All results below come from a machine-learned surrogate that estimates what the named method would give; none is a calculation or measurement. Some random noise has been added.

For Ta(110) in contact with C-ended Ti3AlC(111) (antiperovskite structure) across an interface containing O at an areal density of 2.2 nm^-2 (remark: not checked against measurements), the interfacial work of separation (both surfaces relaxed, impurity retained by the one that binds it more strongly) at the surrogate DFT (r2SCAN) level of theory is about 4.56 J m-2.
Here the energy of segregation (dopant at the optimal interface site minus dopant in the semiconductor) for Sb at a site normally held by Ge at the interface between Zr2Si and Ge(111) (remark: an idealized interface) is given by surrogate DFT (r2SCAN) as -1.74 eV.
As for Se on O's site next to Te on O's site in wurtzite ZnO (P63mc), the pairing energy (energy cost of separating the pair) for neutral pair from neutral constituents with surrogate hybrid DFT (HSE06) comes out at -0.4 eV.
The short answer is that the surrogate hybrid DFT (HSE06) binding energy (positive if they attract) (between neutral defects) for Ga on Si's site next to Se on Si's site in diamond cubic Si (Fd-3m) is 1.7 eV.
Surrogate hybrid DFT (HSE06) puts the incremental interstitial binding energy for an interstitial Zr atom bound to the dopant-decorated vacancy Bi2V in Ge (germanium) (remark: all defects neutral) at 2.3 eV.
For Ga on Ge's site next to interstitial Au in diamond-cubic Ge (Fd-3m), surrogate hybrid DFT (HSE06) gives the pair binding energy for neutral pair from neutral constituents (positive if bound) as 0.8 eV.
With the surrogate hybrid DFT (HSE06) functional, the binding energy of the complex (neutral pair from neutral constituents, positive means attraction) for Br on a lattice site neighboring a Ta interstitial defect in α-germanium works out to about 2.3 eV.
For the overall binding energy for the vacancy-dopant cluster InC3V in α-germanium (remark: all defects neutral), the surrogate hybrid DFT (HSE06) value is about 1.3 eV.
According to surrogate DFT (r2SCAN), the segregation energy (dopant energy at the best interface site minus that inside the semiconductor) for interstitial Ta at the interface of SiGe(001) with an overlayer of PdSn3 (remark: an idealized interface) equals -1.8 eV.
Going by surrogate hybrid DFT (HSE06), the interstitial binding energy (relative to the existing neutral cluster and a distant neutral interstitial, positive if bound) for a single B interstitial attached to a dopant-vacancy complex of composition C4V in α-Ge should be 3.5 eV.
For reference, the surrogate DFT (r2SCAN) interface segregation energy for NbGe2 (CrSi2 type) on Si(001) with a single Zn atom replacing Si at the interface (remark: an idealized interface) is -1.8 eV.
The energy of segregation (dopant at the optimal interface site minus dopant in the semiconductor) that surrogate DFT (r2SCAN) assigns to Te substituting for Ge at the plane of contact between In and Ge(001) (remark: an idealized interface) is -2.1 eV.
